Ba$_{2}$In$_{4}$GaGe$_{3}$ (barium indium gallium germanide) (P-4m2, No. 115)
functional: ML-r²SCAN
energy of formation: -0.38 eV/atom

intermetallic MnNi$_{3}$Cu (C2, No. 5)
functional: ML-r²SCAN
energy of formation: -0.07 eV/atom